ML estimates

ML-HSE06 with spin-orbit coupling run on Ag2CdSnTe2Se2 in P-1, no. 2 finished: estimated band gap = 0.61 eV
ML-HSE06+D3 run on IrOF2 in P-1, no. 2 finished: estimated band gap = 1.04 eV